# Predictions of a model fitted to DFT for known or invented materials (not calculations)

amorphous Ga33Zr36Ni31 by ML-DFT-r2SCAN (remark: a learned potential made the glass) => density 7.31 g/cc
Ni2Ca5As (001) surface (I4/mcm) by ML-DFT-r2SCAN => work function Φ 3.48 eV
Si(111) covered by monoclinic HfZrO4(001) [ferroelectric hafnia (100)] by ML-r²SCAN+rVV10 with HSE06 band edges => band offset VBM(HfZrO4) − VBM(Si) -4.14 eV
interface of Al0.125Ga0.875As0.875P0.125 with AlAs0.3125Sb0.6875, (001) orientation, at the in-plane lattice constant of InP by ML-HSE06 with spin–orbit coupling (remark: this method failed a lab check) => band offset CBM(AlAs0.3125Sb0.6875) − CBM(Al0.125Ga0.875As0.875P0.125) 0.51 eV
AgCaSCl (001) surface (Pnma) by ML-DFT-r2SCAN => ionization potential 5.93 eV
monolayer PtS2 on PdTe2 by ML-r²SCAN+rVV10 with HSE06 band edges (remark: this method failed a lab check) => Schottky barrier Φ_n 0.74 eV
glassy Sc2O3-Al2O3-Y2O3-SiO2 (molar ratio 33.3:23.7:18.4:24.6) by ML-DFT-r2SCAN (remark: a learned potential made the glass) => formation energy -3.43 eV per atom
Tl3AsS3 (R3m) by ML-HSE06 with spin-orbit coupling where it matters, averaged at 300 K, over all directions => HSE06 mean hole effective mass m_h* 0.69 mₑ
ReCdF6 (Pmma) by ML-DFT-r2SCAN => formation energy from the elements -2.36 eV per atom
TmLiTe2 (110) surface (P-421m) by ML-DFT-r2SCAN => Cl adsorption energy (r2SCAN) -0.82 eV
glassy Ta2O5-Ga2O3-SrO (molar ratio 56.2:22.3:21.4) by ML-r²SCAN with HSE06's shift (remark: a learned potential made the glass; this method failed a lab check) => estimated optical gap E_opt from Tauc extrapolation 4.85 eV
BeHgSe2 (010) surface (Pna21), from the bulk band edges by ML-DFT-HSE06 => ionization potential 6.09 eV